Values estimated by a neural network for possibly hypothetical materials (not simulated directly).

| crystal | space group | case | method | remark | result |
|---|---|---|---|---|---|
| Li₂Pt₃SnS₆ | P-3m1, No. 164 | - | ML-r2SCAN | - | hole mass 1.18 m_e |
| SrLa₂Lu₂O₇ | P2₁, No. 4 | - | ML-r²SCAN, without spin-orbit coupling, averaged at 300 K, over all directions | - | mean hole mass 2.61 mₑ |
| Cu2CdSiTeSe3 | Cm | B on Si's site, in the growth that favours it most | ML-r²SCAN with HSE06 band edges | further charges may be stable | formation energy with Fermi level in mid gap 1.04 eV |
| CuPd(110) on top of Mo₂N(100) (anti-anatase structure) | - | - | ML-r²SCAN+rVV10 | this method failed a lab check | work of separation 3.36 J/m² |
| GaSb (gallium antimonide) | P6₃mc, No. 186 | (21-30) surface plane, from the bulk band edges | ML-r²SCAN+rVV10 | - | ionization energy 4.53 eV |
| a-Na₁₅As₃Se₁₄S₆₈ (at.%) | - | - | ML-r²SCAN with HSE06's shift | a learned potential made the glass; this method failed a lab check | predicted Tauc gap 2.14 eV |
| a-Ga₈Sb₁₀S₈₂ (at.%) | - | - | an ML model of a learned potential | - | density 2.74 g/cm³ |
| RbCrF5 | Pmc21 | - | ML-HSE06 | - | formation energy -2.82 eV per atom |